crystalline Ti3Cd on a HfO2 substrate, with 4.5 O/nm² at the interface by ML-DFT-r2SCAN (remark: a learned potential made the glass; this method failed a lab check) -> effective work function 3.66 eV
BeTa on amorphous HfO2 with 7 O/nm² between them by ML-DFT-r2SCAN (remark: a learned potential made the glass; this method failed a lab check) -> effective work function 3.82 eV
Ta3Al on an Al2O3 substrate by ML-DFT-r2SCAN (remark: a learned potential made the glass; this method failed a lab check) -> effective work function 3.80 eV
crystalline V3MoN4 on an Al2O3 substrate by ML-DFT-r2SCAN (remark: a learned potential made the glass; this method failed a lab check) -> effective work function 3.81 eV
W3Au on a HfO2 substrate by ML-DFT-r2SCAN (remark: a learned potential made the glass; this method failed a lab check) -> effective work function 4.15 eV
Ti3Ba on a ZrO2 substrate by ML-DFT-r2SCAN (remark: a learned potential made the glass; this method failed a lab check) -> effective work function 3.55 eV
InIr on amorphous HfSiO4 by ML-DFT-r2SCAN (remark: a learned potential made the glass; this method failed a lab check) -> effective work function 4.29 eV
crystalline Mo3TaN4 on a ZrO2 substrate, with 2 O/nm² at the interface by ML-DFT-r2SCAN (remark: a learned potential made the glass; this method failed a lab check) -> effective work function 4.14 eV
crystalline MoTaN2 on amorphous HfO2 with 7 O/nm² between them by ML-DFT-r2SCAN (remark: a learned potential made the glass; this method failed a lab check) -> effective work function 5.15 eV
crystalline Ti3Ir on an Al2O3 substrate by ML-DFT-r2SCAN (remark: a learned potential made the glass; this method failed a lab check) -> effective work function 3.89 eV
RhPt on amorphous ZrO2 with 7 O/nm² between them by ML-DFT-r2SCAN (remark: a learned potential made the glass; this method failed a lab check) -> effective work function 6.07 eV
Zr3Os on a ZrO2 substrate by ML-DFT-r2SCAN (remark: a learned potential made the glass; this method failed a lab check) -> effective work function 3.68 eV